Estimates for ideal, clean interfaces

{"formula": "ZnSnF6(11-20) on TiO2(100) [P42/mnm]", "xc": "estimated r²SCAN+rVV10", "ideal work of separation (W_sep) [J/m^2]": 1.07}
{"formula": "TiB2(0001) on ScNi2(111)", "xc": "estimated r²SCAN+rVV10", "ideal work of separation (W_sep) [J/m^2]": 5.01}
{"formula": "PtGe2(010) on Sb2Se3(101)", "xc": "estimated r²SCAN+rVV10", "remark": "this method failed a lab check: work of separation", "ideal work of separation (W_sep) [J/m^2]": 0.7}
{"formula": "Fm-3m Co(111) on Pm-3m CuAu3(100)", "xc": "estimated r²SCAN+rVV10", "ideal work of separation (W_sep) [J/m^2]": 3.44}
{"formula": "LaS(100) on NbAs(001)", "xc": "estimated r²SCAN+rVV10", "ideal work of separation (W_sep) [J/m^2]": 2.16}
{"formula": "CrN(100) on HfSiO4(110)", "xc": "estimated r²SCAN+rVV10", "ideal work of separation (W_sep) [J/m^2]": 1.4}
{"formula": "P4132 Ta3Al2C(100) on Fm-3m Ag(100)", "xc": "estimated r²SCAN+rVV10", "ideal work of separation (W_sep) [J/m^2]": 2.56}
{"formula": "Rh(001) on top of TaN-terminated Ta2N(11−21)", "xc": "estimated r²SCAN+rVV10", "remark": "this method has passed no lab check, and failed one on pairs that react", "separation work [J/m^2]": 5.67}
{"formula": "Fm-3m CaF2(110) on Pnma SnS(100)", "xc": "estimated r²SCAN+rVV10", "ideal work of separation (W_sep) [J/m^2]": 0.4}
{"formula": "Pnma Ca3AsN(100) on R-3m CuRhO2(10-14)", "xc": "estimated r²SCAN+rVV10", "ideal work of separation (W_sep) [J/m^2]": 2.25}
{"formula": "SmRh(110) on Tm(0001)", "xc": "estimated r²SCAN+rVV10", "ideal work of separation (W_sep) [J/m^2]": 2.92}
{"formula": "Ag(100) on NbIr3(110)", "xc": "estimated r²SCAN+rVV10", "ideal work of separation (W_sep) [J/m^2]": 3.41}
{"formula": "Hf2Si(001) on Ti2O(10-10)", "xc": "estimated r²SCAN+rVV10", "ideal work of separation (W_sep) [J/m^2]": 4.19}
{"formula": "Pm-3m CoAl(100) on F-43m GaSb(110)", "xc": "estimated r²SCAN+rVV10", "remark": "this method failed a lab check: work of separation", "ideal work of separation (W_sep) [J/m^2]": 3.28}
{"formula": "WTe2(001) on YVO4(100)", "xc": "estimated r²SCAN+rVV10", "remark": "this method failed a lab check: work of separation", "ideal work of separation (W_sep) [J/m^2]": 0.34}
{"formula": "Cu(111) on Rb2PbCl6(111)", "xc": "estimated r²SCAN+rVV10", "remark": "this method failed a lab check: work of separation", "ideal work of separation (W_sep) [J/m^2]": 1.52}
{"formula": "Ac(111) on NbSi2(10-11)", "xc": "estimated r²SCAN+rVV10", "ideal work of separation (W_sep) [J/m^2]": 2.6}
{"formula": "PaAs(100) on BaSnO3(100)", "xc": "estimated r²SCAN+rVV10", "remark": "this method failed a lab check: work of separation", "ideal work of separation (W_sep) [J/m^2]": 2.57}
{"formula": "P6/mmm TaB2(10-12) on Fm-3m Ir2P(100)", "xc": "estimated r²SCAN+rVV10", "ideal work of separation (W_sep) [J/m^2]": 5.53}
{"formula": "Ta5B6(010) on Ag(100)", "xc": "estimated r²SCAN+rVV10", "ideal work of separation (W_sep) [J/m^2]": 2.85}
{"formula": "Pb(001) on top of C49-type TiSi2(001)", "xc": "estimated r²SCAN+rVV10", "remark": "this method has passed no lab check, and failed one on pairs that react", "separation work [J/m^2]": 1.22}
{"formula": "Pmmn Cu3Ge(001) on P63/mmc Tb(0001)", "xc": "estimated r²SCAN+rVV10", "ideal work of separation (W_sep) [J/m^2]": 2.93}
{"formula": "Zn(0001) on Al(110)", "xc": "estimated r²SCAN+rVV10", "ideal work of separation (W_sep) [J/m^2]": 1.34}
{"formula": "LaMg3(100) on Fe3O4(100)", "xc": "estimated r²SCAN+rVV10", "ideal work of separation (W_sep) [J/m^2]": 2.25}
{"formula": "I-4 ZnAl2Te4(100) on P63/mmc AgAlO2(10-10)", "xc": "estimated r²SCAN+rVV10", "ideal work of separation (W_sep) [J/m^2]": 0.29}
{"formula": "NiGe(001) on rhombohedral InSe(0001)", "xc": "estimated r²SCAN+rVV10", "remark": "this method failed a lab check: work of separation", "ideal work of separation (W_sep) [J/m^2]": 0.37}
{"formula": "TiSi2(010) [Cmcm] on Sr2Si(100)", "xc": "estimated r²SCAN+rVV10", "remark": "this method failed a lab check: work of separation", "ideal work of separation (W_sep) [J/m^2]": 1.55}
{"formula": "bcc W(110) on KrF2(101)", "xc": "estimated r²SCAN+rVV10", "remark": "this method failed a lab check: work of separation", "ideal work of separation (W_sep) [J/m^2]": 5}
{"formula": "P63/mmc CrSb(10-10) on P63/mmc Ru(0001)", "xc": "estimated r²SCAN+rVV10", "ideal work of separation (W_sep) [J/m^2]": 3.08}
{"formula": "Sb2Te(0001) on Cs2PtCl6(100)", "xc": "estimated r²SCAN+rVV10", "remark": "this method failed a lab check: work of separation", "ideal work of separation (W_sep) [J/m^2]": 0.14}
{"formula": "Cu(100) on Ti2O3(01-12)", "xc": "estimated r²SCAN+rVV10", "ideal work of separation (W_sep) [J/m^2]": 1.54}
{"formula": "cubic LaAlO3(110) on LaTaO4(001)", "xc": "estimated r²SCAN+rVV10", "ideal work of separation (W_sep) [J/m^2]": 1.99}